# Machine-learning estimates for materials that may not exist

Crystal	Space group	System	Theory	Remark	Charge-state transition level (0/+) referenced to the VBM [eV]
tetragonal ZnBeSi2P4	I-4, No. 82	europium-for-zinc substitution (Eu(Zn))	ML-r2SCAN with HSE06 band edges	further charges may be stable	0.7
monoclinic Bi2Si2O7	C2/m, No. 12	phosphorus-for-silicon substitution (P(Si))	ML-r2SCAN with HSE06 band edges	further charges may be stable	2.9
trigonal GaInAg2O4	P-3m1, No. 164	cadmium-for-silver substitution (Cd(Ag))	ML-r2SCAN with HSE06 band edges	further charges may be stable	1.7
monoclinic Sn3Ba2O8	C2/m, No. 12	lanthanum-for-barium substitution (La(Ba))	ML-HSE06	further charges may be stable	3.9
monoclinic PPtCNO3F4	Cc, No. 9	fluorine vacancy (V(F))	ML-r2SCAN+rVV10 with HSE06 band edges	further charges may be stable	0.4
orthorhombic zirconium tungstate phosphate	-	niobium-for-zirconium substitution (Nb(Zr))	ML-r2SCAN with HSE06 band edges	further charges may be stable	3.7
SiC	F-43m	B on C's site	ML-HSE06	further charges may be stable	0.2
orthorhombic Zr2AtCl5	Amm2, No. 38	zirconium vacancy (V(Zr))	ML-r2SCAN+rVV10 with HSE06 band edges	further charges may be stable	0.0
monoclinic TiPdO4	C2/m, No. 12	interstitial hydrogen atom (H(i))	ML-r2SCAN+rVV10 with HSE06 band edges	further charges may be stable	2.0
Ag2CdSnSeS3	Cm	interstitial H	ML-HSE06	further charges may be stable	1.1
Zn3Cd2Cu2SiSe8	Pbcm	Br on Se's site	ML-r2SCAN+rVV10 with HSE06 band edges	further charges may be stable	1.7
BeGeSb2	I-42d	Sb on Ge's site	ML-HSE06	further charges may be stable	0.6
rhombohedral Cr3GaNa4O8	R-3m, No. 166	oxygen vacancy (V(O))	ML-DD-RSH-CAM	further charges may be stable	3.4
orthorhombic Cd4Te3S	Pmm2, No. 25	zinc-for-cadmium substitution (Zn(Cd))	ML-HSE06	further charges may be stable	0.0
monoclinic CuLaS2	P2_1/c, No. 14	palladium-for-copper substitution (Pd(Cu))	ML-DD-RSH-CAM	further charges may be stable	1.3
schafarzikite-type MgSb2O4	-	nickel-for-antimony substitution (Ni(Sb))	ML-HSE06	further charges may be stable	0.2
CaSiF6	R-3m	F vacancy	ML-DD-RSH-CAM	further charges may be stable	8.9
tetragonal Sn2CdMgP4	I-4, No. 82	selenium-for-phosphorus substitution (Se(P))	ML-r2SCAN with HSE06 band edges	further charges may be stable	1.5
monoclinic Be2ZnS3	Cc, No. 9	lithium-for-zinc substitution (Li(Zn))	ML-HSE06	further charges may be stable	0.1
BPS4	I222	Sn on B's site	ML-HSE06	further charges may be stable	1.7
tetragonal HgCuAgSiS4	I-4, No. 82	thallium-for-mercury substitution (Tl(Hg))	ML-DD-RSH-CAM	further charges may be stable	1.6
rhombohedral boron monoselenide (BSe)	R-3m, No. 166	selenium self-interstitial (Se(i))	ML-r2SCAN with HSE06 band edges	further charges may be stable	0.3
orthorhombic tin(II) oxide carbodiimide (Sn2O(CN2))	Pccn, No. 56	oxygen vacancy (V(O))	ML-DD-RSH-CAM	further charges may be stable	0.9
BaZrF6	Cmme	F vacancy	ML-r2SCAN with HSE06 band edges	further charges may be stable	7.7